Machine-learning estimates, not calculations

trigonal boria-type B₂O₃(01−11)/Sb(0001) interface / surrogate r2SCAN+rVV10 (remark: this method failed a lab check: a work of adhesion's change between two substrates) / ideal work of separation 0.19 J/m2
R-3m MgAl2Se4(0001) on F-43m AlP(111)A / surrogate r2SCAN+rVV10 / ideal work of separation 0.32 J/m2
scheelite-type CaWO₄(001)/Pd(001) interface / surrogate r2SCAN+rVV10 (remark: this method failed a lab check: a work of adhesion's change between two substrates) / ideal work of separation 0.75 J/m2
trigonal PtSe₂(0001) on a cubic LaPt₂(110) substrate / surrogate r2SCAN+rVV10 / ideal work of separation 1.4 J/m2
tetragonal TaRu(101) on a hexagonal LaGa₂(10-12) substrate / surrogate r2SCAN+rVV10 / ideal work of separation 2.82 J/m2
ruthenium diboride-type OsB₂(210)/Pb(001) interface / surrogate r2SCAN+rVV10 (remark: this method has passed no lab check, and failed one on pairs that react) / ideal work of separation 1.54 J/m2
rhombohedral NaHoS₂(0001) on a trigonal BaMg₂As₂(0001) substrate / surrogate r2SCAN+rVV10 / ideal work of separation 0.6 J/m2
Pm-3m HoRh(110) on C2/c ZrMo2O8(001) / surrogate r2SCAN+rVV10 (remark: this method failed a lab check: work of separation) / ideal work of separation 2.35 J/m2